Machine-learning estimates, not calculations

YB12 (110)/Xe (110) interface by ML-predicted r2SCAN+rVV10 (remark: this method failed a lab check: work of separation) => work of separation 0.26 J/m²
I4/mmm TiAl3(101) on Cc Cu2SiS3(010) by ML-predicted r2SCAN+rVV10 (remark: this method failed a lab check: work of separation) => work of separation 1.98 J/m²
Nb (110) coating on MgB-terminated MgB2 (10−14) by ML-predicted r2SCAN+rVV10 (remark: this method has passed no lab check, and failed one on pairs that react) => work of separation 3.2 J/m²
TaS2 (0001)/Co2B (110) interface by ML-predicted r2SCAN+rVV10 => work of separation 2.24 J/m²
Nb(110) on B-ended ZrB2(0001) (aluminium diboride structure) by ML-predicted r2SCAN+rVV10 (remark: this method has passed no lab check, and failed one on pairs that react) => work of separation 6.99 J/m²
NiSi (111)/TiB2 (10-11) interface by ML-predicted r2SCAN+rVV10 => work of separation 3.75 J/m²
I41/amd YSi2(001) on Fm-3m CaO(100) by ML-predicted r2SCAN+rVV10 (remark: this method failed a lab check: work of separation) => work of separation 0.8 J/m²
YbHg (100)/MgTe (11-20) interface by ML-predicted r2SCAN+rVV10 (remark: this method failed a lab check: work of separation) => work of separation 1.02 J/m²
Fm-3m ZrN(100) on Fm-3m SrPo(100) by ML-predicted r2SCAN+rVV10 (remark: this method failed a lab check: work of separation) => work of separation 0.79 J/m²
Ru2Si (010)/KBr (110) interface by ML-predicted r2SCAN+rVV10 (remark: this method failed a lab check: work of separation) => work of separation 0.59 J/m²
NiB (010)/monoclinic Al2O3 (100) interface by ML-predicted r2SCAN+rVV10 (remark: this method failed a lab check: work of separation) => work of separation 0.85 J/m²
MoGe2 (101)/YOF (0001) interface by ML-predicted r2SCAN+rVV10 (remark: this method failed a lab check: work of separation) => work of separation 0.6 J/m²